Calculated results with some random noise added

## monoclinic HfO2 (P21/c), nearest-neighbor pair of Ca on the Hf site and substitutional C on the O sublattice
approximate HSE06 results
-3/-4 level, VBM-referenced: 4.39 eV

## 3C-SiC, B_C substitution next to B on the Si site
approximate HSE06 results
transition level above valence band (0/-1): 1.52 eV

## α-Al2O3, Hf on Al's site next to La on Al's site
approximate HSE06 results
fixed-charge binding energy (q = +1): 0.75 eV